According to ML-r2SCAN, Ba3NaNbO10 (No. 1) has a high-frequency dielectric constant of 3.29.
According to ML-r²SCAN with HSE06 band edges, V5Si3 on H-terminated diamond(110) (remark: this method failed a lab check) has an electron barrier height of 4.91 eV.